Calculated results with some random noise added

crystal & space group & case & theory & remark & result \\
\hline
GaN & P63mc & +2 state of W(i), wurtzite, unpaired electrons: 2 & approximate r2SCAN & - & activation energy for migration (within the (0 0 1) plane) 0.82 eV \\
YOF & - & C_int with charge -2, rhombohedral & approximate HSE06 & At the highest saddle the closed shell isn't the lowest electronic state & energy barrier for diffusion (excluding formation) (within the (0 0 1) plane) 1.63 eV \\
bixbyite In2O3 & - & interstitially diffusing Zr carrying total charge +4 & approximate r2SCAN & In r2SCAN a form with the displaced host atom further from the guest, or the host further rearranged, lies up to 0.8 eV below the lowest compact form; The lowest form's or the saddle's largest moves, in the smaller cell and then in HSE06, add up to over 0.8 Å, so HSE06's value is less sure & migration barrier (in all three dimensions) 1.52 eV \\
Ga2O3 & - & Ni on interstitial sites in charge state +1, β-phase, unpaired electrons: 1 & approximate HSE06 & - & migration barrier (along [0 1 0]) 0.44 eV \\
Hf0.5Zr0.5O2 in hafnia's polar orthorhombic form, with Hf and Zr in alternate (001) planes & - & S_i in charge state -2 & approximate r2SCAN & In r2SCAN a form with the displaced host atom further from the guest, or the host further rearranged, lies up to 0.2 eV below the lowest compact form & long-range migration barrier (within the (0 1 0) plane) 1.66 eV \\
C & Fd-3m & interstitial Ti diffusion, diamond-cubic, charge 0 & approximate r2SCAN & - & energy barrier for diffusion (excluding formation) (in all three dimensions) 1.85 eV \\
TiO2 & I41/amd & migration of interstitial Sn, anatase, charge +4 & approximate HSE06 & In r2SCAN a form with the displaced host atom further from the guest, or the host further rearranged, lies up to 0.2 eV below the lowest compact form & migration barrier (in all three dimensions) 1.6 eV \\
SiO2 & P3221 & mobile interstitial Sb in the +3 charge state, α-quartz & approximate r2SCAN & The lowest form's or the saddle's largest moves, in the smaller cell and then in HSE06, add up to over 0.8 Å, so HSE06's value is less sure & rate-limiting migration barrier (along [0 0 1]) 0.87 eV \\
cubic BN & - & Co in interstitial configuration with charge +1, unpaired electrons: 2 & approximate HSE06 & - & energy barrier for diffusion (excluding formation) (in all three dimensions) 1.36 eV \\
α-Al2O3 & - & Sn on interstitial sites [0] & approximate r2SCAN & In r2SCAN a form with the displaced host atom further from the guest, or the host further rearranged, lies up to 0.4 eV below the lowest compact form & migration barrier (in all three dimensions) 1.92 eV \\
SnO2 & P42/mnm & ruthenium migration by the interstitial mechanism, rutile, charge +2 & approximate r2SCAN & At the highest saddle the closed shell isn't the lowest electronic state; If the spin changes on the way, to 2 unpaired electrons, the barrier in r2SCAN could be as low as 1.88 eV & long-range migration barrier (in all three dimensions) 2.32 eV \\
WS2 & - & +1 state of interstitial K, bulk 2H & approximate r2SCAN & r2SCAN's barrier changed by -0.36 eV from the smaller supercell to the larger, so it may not be converged in the cell's size & migration barrier (within the (0 0 1) plane) 1.28 eV \\